Predictions of a model fitted to DFT for known or invented materials (not calculations).

Crystal	Space group	Functional	Result
SnSiN2	Pna21	ML-r2SCAN	ε_elec from r2SCAN 6.66
MgNi₂O₄	P2/m, No. 10	ML-HSE06	electronic contribution to the dielectric constant 5.37
Cr2Si2O7	C2/c	ML-r2SCAN	ε_elec from r2SCAN 3.78
Ba₂ScBiO₆	R-3, No. 148	ML-r2SCAN	ε_elec from r2SCAN 4.66
Sr2(S2O5)(SO3)	P-1	ML-r2SCAN	electronic contribution to the dielectric constant 2.65
TlFeF₄	C2/c, No. 15	ML-HSE06	electronic contribution to the dielectric constant 2.99
SrPd₂S₃	P2₁/m, No. 11	ML-r2SCAN	ε_elec from r2SCAN 9.6
BaFe₂(Mo₂O₇)F₂	Pmmn, No. 59	ML-HSE06	electronic contribution to the dielectric constant 4.28
Ca₃Sc₄O₉	R3, No. 146	ML-r2SCAN0	electronic contribution to the dielectric constant 3.54
Ba₂HgCuFe₂F₁₄	C2/c, No. 15	ML-r2SCAN+U and HSE06	electronic contribution to the dielectric constant 2.50
ordered Zn₀.₅Hg₀.₅PtO₃	Pnnm, No. 58	ML-PBE0	electronic contribution to the dielectric constant 6.40
FrRb4F5	C2/m	ML-r2SCAN	ε_elec from r2SCAN 2.13
CsSrSbO₃	P3, No. 143	ML-r2SCAN	electronic contribution to the dielectric constant 3.23
B(HSO3)2·2H2O	P21/c	ML-r2SCAN+U+rVV10 and HSE06	electronic contribution to the dielectric constant 2.36
PdScO(PO4)	Pnma	ML-HSE06	electronic contribution to the dielectric constant 3.75
Ga₆MoO₁₂	R-3, No. 148	ML-HSE06	electronic contribution to the dielectric constant 4.67
Ba₂SnSe₃F₂	P2₁/m, No. 11	ML-HSE06	electronic contribution to the dielectric constant 4.46
Ca₄Nb₂O₉	P2₁/c, No. 14	ML-HSE06	electronic contribution to the dielectric constant 4.01
Sr2La2MgTi3O12	P1	ML-r2SCAN	electronic contribution to the dielectric constant 5.25
LaBi7O19	P-6c2	ML-r2SCAN	electronic contribution to the dielectric constant 5.71
NaTlBr₄	P-42m, No. 111	ML-r2SCAN and r2SCAN+rVV10	electronic contribution to the dielectric constant 3.65
Cu₂HfSeS₂	C2/m, No. 12	ML-HSE06	electronic contribution to the dielectric constant 7.42
Ag₅VO₄F₂	Amm2, No. 38	ML-HSE06	electronic contribution to the dielectric constant 4.34
Hf3SnO8	P42/mmc	ML-r2SCAN	electronic contribution to the dielectric constant 4.46
PdFe₂F₈	P2₁/c, No. 14	ML-HSE06	electronic contribution to the dielectric constant 2.69
RaSi2P2	P42mc	ML-r2SCAN and r2SCAN+rVV10	electronic contribution to the dielectric constant 9.6
Ba₂SF₂	P-3m1, No. 164	ML-PBE0	electronic contribution to the dielectric constant 3.15
NaGd2TlS2O11	Cc	ML-PBEsol+U	electronic contribution to the dielectric constant 3.77
LaHfAlO₅	Cmcm, No. 63	ML-r2SCAN	ε_elec from r2SCAN 3.83
V₂Cr₅NiS₆O₁₂	P1, No. 1	ML-HSE06	electronic contribution to the dielectric constant 7.16
CoCu₇N₁₆O₄₈	C2, No. 5	ML-r2SCAN+U and HSE06	electronic contribution to the dielectric constant 2.96
BaTaSn₃BiO₉	P-31c, No. 163	ML-r2SCAN	electronic contribution to the dielectric constant 4.83